Approximate values from a learned model for known or invented materials (not calculations).

1. amorphous As56Se2S42: ML-r2SCAN+D3 (remark: a learned potential made the glass) formation energy -0.01 eV/atom
2. amorphous Si24As36S40: ML-r2SCAN+D3 (remark: a learned potential made the glass) formation energy -0.30 eV/atom
3. amorphous Te43La32Ti25 oxide: ML-r2SCAN (remark: a learned potential made the glass) formation energy -2.47 eV/atom
4. amorphous (SiO2)0.533(La2O3)0.183(SrO)0.284: ML-r2SCAN (remark: a learned potential made the glass) formation energy -3.33 eV/atom
5. amorphous Si56Y27Ti17 oxide: ML-r2SCAN (remark: a learned potential made the glass) formation energy -3.19 eV/atom
6. amorphous Ge26Ga14Si4Te56: ML-r2SCAN+D3 (remark: a learned potential made the glass) formation energy -0.05 eV/atom
7. amorphous Se50Ta50 oxynitride with 34% N: ML-r2SCAN (remark: a learned potential made the glass) formation energy -1.77 eV/atom
8. amorphous Si83Ta17 oxide: ML-r2SCAN (remark: a learned potential made the glass) formation energy -2.93 eV/atom
9. amorphous Sb92Sr8 oxynitride with 36% N: ML-r2SCAN (remark: a learned potential made the glass) formation energy -1.21 eV/atom
10. amorphous Si17As4Se79: ML-r2SCAN+D3 (remark: a learned potential made the glass) formation energy -0.17 eV/atom
11. amorphous (SiO2)0.82(TiO2)0.13(MgO)0.05: ML-r2SCAN (remark: a learned potential made the glass) formation energy -2.94 eV/atom
12. amorphous Ge33As22S45: ML-r2SCAN+D3 (remark: a learned potential made the glass) formation energy -0.13 eV/atom
13. amorphous Si0.83Mg0.17O1.308N0.348: ML-r2SCAN (remark: a learned potential made the glass) formation energy -2.45 eV/atom
14. amorphous Ge30Si7Sb9Se38S16: ML-r2SCAN+D3 (remark: a learned potential made the glass) formation energy -0.20 eV/atom
15. amorphous (SiO2)0.554(MgO)0.316(Ta2O5)0.13: ML-r2SCAN (remark: a learned potential made the glass) formation energy -2.93 eV/atom
16. amorphous As68La32 oxide: ML-r2SCAN (remark: a learned potential made the glass) formation energy -2.42 eV/atom
17. amorphous Si25As40S35: ML-r2SCAN+D3 (remark: a learned potential made the glass) formation energy -0.25 eV/atom
18. amorphous Al46Si35La19 oxide: ML-r2SCAN (remark: a learned potential made the glass) formation energy -3.19 eV/atom
19. amorphous Ga4Ge8Sb13S75: ML-r2SCAN+D3 (remark: a learned potential made the glass) formation energy -0.14 eV/atom
20. amorphous Si0.72Sr0.28O1.382N0.225: ML-r2SCAN (remark: a learned potential made the glass) formation energy -2.75 eV/atom
21. amorphous Si0.78Ti0.14Mg0.08O1.568N0.234: ML-r2SCAN (remark: a learned potential made the glass) formation energy -2.65 eV/atom
22. amorphous (Y2O3)0.58(SiO2)0.319(La2O3)0.101: ML-r2SCAN (remark: a learned potential made the glass) formation energy -3.47 eV/atom
23. amorphous Sb17Te33Se14S36: ML-r2SCAN+D3 (remark: a learned potential made the glass) formation energy -0.02 eV/atom
24. amorphous (Sc2O3)0.395(La2O3)0.36(GeO2)0.246: ML-r2SCAN (remark: a learned potential made the glass) formation energy -3.35 eV/atom